Machine-learning estimates, not calculations

surrogate HSE06 gives Cl on N's site next to K on B's site in h-BN (P63/mmc) a pair binding energy (> 0 is attractive) for Cl_{N}⁺² + K_{B}⁻¹ ⇌ (Cl_{N}–K_{B})⁺¹ of 4.36 eV. ML-HSE06 gives the N–I complex (N_{O}–I_{O}) in beta-Ga2O3 (C2/m, #12) (remark: shallow levels aren't counted) a (+3/+4) level relative to the valence band maximum of 0.46 eV. surrogate HSE06 predicts that the Y–Ca complex (Y_{Ti}–Ca_{Ti}) in rutile (TiO2) has a pair binding energy (> 0 is attractive) for EF = Ev + Eg/2 of -0.17 eV. ML-predicted HSE06 predicts that the H–Sc complex (H_{i}–Sc_{Ge}) in rutile GeO2 (P42/mnm, #136) has a pair binding energy (> 0 is attractive) for Sc_{Ge}⁻¹ + H_{i}⁺¹ ⇌ (Sc_{Ge}–H_{i})⁰ of 0.74 eV. surrogate HSE06 gives the Fe–B complex (Fe_{i}–B_{Ge}) in zinc-blende Si0.5Ge0.5 (chemically ordered alloy) a pair binding energy (> 0 is attractive) for B_{Ge}⁻¹ + Fe_{i}⁰ ⇌ (B_{Ge}–Fe_{i})⁻¹ of 0.11 eV. ML-predicted HSE06 predicts that the Mn–Zn complex (Mn_{i}–Zn_{Zr}) in ordered Hf0.5Zr0.5O2 (Pc, #7) (chemically ordered alloy) (remark: shallow levels aren't counted) has a (+4/+5) level relative to the valence band maximum of 0.34 eV. ML-predicted HSE06 predicts that the Ni–F complex (Ni_{i}–F_{i}) in Si has a pair binding energy (> 0 is attractive) for EF = Ev + Eg/2 of 0.21 eV. ML-estimated r2SCAN predicts that Ca migration by the interstitial mechanism in AlAs (F-43m) (zinc-blende, charge +2) has a migration barrier of 1.56 eV. ML-estimated HSE06 gives Sc on Si's site next to interstitial H in HfSiO4 (I41/amd) (remark: shallow levels aren't counted) a (0/+1) level's depth below the conduction band minimum of 6.78 eV. ML-HSE06 gives the Y–Se complex (Y_{Al}–Se_{N}) in AlN a pair binding energy (> 0 is attractive) for Se_{N}⁺³ + Y_{Al}⁺¹ ⇌ (Se_{N}–Y_{Al})⁺⁴ of 0.43 eV. ML-estimated HSE06 gives the Te–Li complex (Te_{O}–Li_{Zn}) in ZnO (remark: shallow levels aren't counted) a (+1/+4) level relative to the valence band maximum of 0.44 eV. ML-predicted HSE06 gives the Cl–N complex (Cl_{i}–N_{As}) in GaAs a pair binding energy (> 0 is attractive) for N_{As}⁰ + Cl_{i}⁻¹ ⇌ (N_{As}–Cl_{i})⁻¹ of 0.65 eV.